cubic cadmium selenide (110) on top of InPS4(100) | ML-r2SCAN+rVV10 (remark: this method failed a lab check) | work of separation per unit area: 0.3 J/m^2
Bi2Te5 bilayer | ML-r2SCAN+rVV10 (remark: this method failed a lab check) | separation energy per unit area: 0.33 J/m^2
a-(HfO2)0.484(ZrO2)0.418(Al2O3)0.099 | ML-r2SCAN+rVV10 (remark: a learned potential made the glass) | ΔE_form: -3.6 eV per atom
CrGaFe2Ge3 (10-12) (space group P3) | ML-r²SCAN | specific surface energy: 1.1 J/m^2
silicon(111) contacted by Hf2Ga3 | ML-r²SCAN | energy per unit interface area: 0.8 J/m^2
Pnma SrCaSi(101) on I-43m Sr4Ga6O13(100) | ML-r2SCAN+rVV10 with HSE06 band edges | ΔEv (film relative to the substrate): 3.9 eV
KMg3Nb7Te2S12 (space group P63/mmc), at 300 kelvin | ML-r²SCAN | monoisotopic lattice thermal conductivity: 7 W/(m·K)
ZnF2 (space group P42/mnm) | ML-r²SCAN | isotopically pure average lattice thermal conductivity at 300 K (r2SCAN, BTE): 8 W/(m·K)
LaSiSb (space group Cmcm) | ML-r²SCAN | incompressibility: 67 GPa
a-SnO2–Ta2O5–GeO2 (91.8 mol% SnO2, 3.1 mol% Ta2O5, 5.2 mol% GeO2) | ML-r2SCAN+rVV10 (remark: a learned potential made the glass) | ΔE_form: -1.8 eV per atom
Ti4Sn2O9 (space group R3) | ML-PBE0 | high-frequency dielectric constant ε∞: 5.6
strontium pyrotantalate (010) on top of Cu2HgGeS4(110) | ML-r2SCAN+rVV10 (remark: this method failed a lab check) | work of separation per unit area: 0.5 J/m^2
Ga0.5625In0.4375Sb/Al0.125In0.875P heterostructure, strained to InP (001) | ML-HSE06 + SOC (remark: this method failed a lab check) | ΔEv (first layer relative to the second layer): 1.5 eV
BiInS3 (space group Pc) | ML-r²SCAN | ε_elec from r2SCAN: 8
potassium nickel trifluoride (100) on top of BiGaO3(100) | ML-r2SCAN+rVV10 (remark: this method failed a lab check) | work of separation per unit area: 1.3 J/m^2
gallium antimonide (110) on a strontium pyroniobate (010) substrate, lattice match 2 | ML-r2SCAN+rVV10 with HSE06 band edges | ΔEv (film relative to the substrate): 3.7 eV